Estimated by a model fitted to DFT

Formula  System  Method  Eb (F_O (q = -1) + P_Hf (q = -3) → (F_O–P_Hf) (q = -4), energy cost of separating the pair) [eV]
baddeleyite-type hafnia  fluorine–phosphorus complex (F_O–P_Hf)  ML-predicted HSE  1.66